{"formula": "N₁₂MoO₃₃", "sg": "#5", "case": "neutral vacancy on the molybdenum sublattice (V_{Mo}), Mo-rich", "xc": "ML-DFT (r2SCAN)", "defect formation energy [eV]": 11.5}
{"formula": "KAcN₂H₂", "sg": "#166", "case": "neutral vacancy on the actinium sublattice (V_{Ac}), Ac-rich", "xc": "ML-DFT (r2SCAN)", "defect formation energy [eV]": 6.8}
{"formula": "HgV2TeO8", "sg": "P21/c", "case": "neutral O vacancy, O-rich", "xc": "ML-DFT (r2SCAN)", "defect formation energy [eV]": 2.4}
{"formula": "CaY2PtO6", "sg": "P21/c", "case": "neutral Y vacancy, Y-rich", "xc": "ML-DFT (r2SCAN)", "defect formation energy [eV]": 11.1}